# Estimates from a network trained on simulations (not first-principles results)

the Sn2Ti5 (11-20) surface in #166 was studied in ML-r2SCAN, where its work function φ equals 4.23 eV.